Surrogate-model predictions

1. film of hexagonal Hf(10-11) on tetragonal ScPO4(100): ML-estimated r²SCAN+rVV10 (remark: this method failed a lab check: work of separation) work of separation W_sep 1.62 J m⁻²